Zr6ZnPb2 (space group P-62m) was studied in ML-r²SCAN, where its ΔH_f equals -0.32 eV per atom. Zr5Ru6Zn (space group Immm) was studied in ML-r²SCAN, where its ΔH_f equals -0.64 eV per atom.